Estimates, from a fitted model

ML-estimated formation enthalpy [eV/atom]
Ir2 Mn1 Sn1 = -0.34
F20 Ga3 K6 Nb1 = -3.1
ZnCuTe2O8 = -1.2
Br2 O6 Sr1 = -0.8
Li1 Na2 P1 = -0.58
Cr7 Li2 O22 = -1.7
V0.1Nb0.97S2 = -1.2
DyIr3S6 = -0.9
Cl10 Cs4 Gd1 K1 Pd1 = -2.1
Al2 Ga6 N14 Zn9 = -0.58
Sb2Se2.45S0.55 = -0.26
cubic Gd1 Pd2 (space group Fm-3m) = -0.9
monoclinic H4 Li2 Mg1 (space group P2_1/c) = -0.34
TaH4C8Br10 = -0.21
YCo (space group Pm-3m) = -0.16
N1 O3 Rb3 W1 = -1.8